Surrogate-model predictions

We ran ML-predicted r2SCAN+rVV10 on tetragonal trinickel phosphide (100)/tetragonal K2HgO2(001) (remark: this method failed a lab check: work of separation) and found that its work of separation is 0.5 J/m². We ran ML-predicted r2SCAN+rVV10 on Fm-3m Rh(110) on Fd-3m LaNi2(100) and found that its work of separation is 4.32 J/m². We ran ML-predicted r2SCAN+rVV10 on anti-ThCr2Si2-type Gd2BiO2(101)/hexagonal zirconium(10-11) and found that its work of separation is 2.43 J/m². We ran ML-predicted r2SCAN+rVV10 on orthorhombic Pd3Te2(010)/hexagonal vanadium aluminum carbide (0001) and found that its work of separation is 3.45 J/m². When hexagonal YCu5(11-21)/hexagonal nickel antimonide (10-10) is calculated with ML-predicted r2SCAN+rVV10, the work of separation is 2.01 J/m². When cubic potassium tantalate (110)/hexagonal copper scandium oxide (11-20) is calculated with ML-predicted r2SCAN+rVV10, the work of separation is 1.32 J/m². We ran ML-predicted r2SCAN+rVV10 on cubic yttrium dihydride (111)/4H silicon carbide (0001)B (remark: this method failed a lab check: work of separation) and found that its work of separation is 2.97 J/m². When P21/m TaSe3(001) on P63/mmc Os(0001) is calculated with ML-predicted r2SCAN+rVV10, the work of separation is 2.02 J/m². When hexagonal aluminum nitride (11-20)/orthorhombic CsCuO(100) is calculated with ML-predicted r2SCAN+rVV10, the work of separation is 1.36 J/m². When fluorite-type nickel disilicide (111)/hexagonal molybdenum diselenide (0001) is calculated with ML-predicted r2SCAN+rVV10 (remark: this method failed a lab check: work of separation), the work of separation is 0.38 J/m². We ran ML-predicted r2SCAN+rVV10 on platinum(001) on potassium magnesium fluoride (110) (cubic perovskite structure) (remark: this method failed a lab check: a work of adhesion's change between two substrates) and found that its work of separation is 0.55 J/m². When tantalum nitride (10-10) [P-62m]/MAX-phase Ti2GaN(0001) is calculated with ML-predicted r2SCAN+rVV10, the work of separation is 6.08 J/m². When hexagonal ruthenium(10-11)/rhombohedral RbLuSe2(0001) is calculated with ML-predicted r2SCAN+rVV10 (remark: this method failed a lab check: work of separation), the work of separation is 0.48 J/m². When Cmcm ScGe2(021) on Pm-3m KZnF3(110) is calculated with ML-predicted r2SCAN+rVV10 (remark: this method failed a lab check: work of separation), the work of separation is 1.14 J/m². When cubic titanium nitride (100)/trigonal magnesium chloride (0001) is calculated with ML-predicted r2SCAN+rVV10 (remark: this method failed a lab check: work of separation), the work of separation is 0.4 J/m². When cubic SrHg(100)/tetragonal yttrium disilicide (101) is calculated with ML-predicted r2SCAN+rVV10, the work of separation is 1.79 J/m².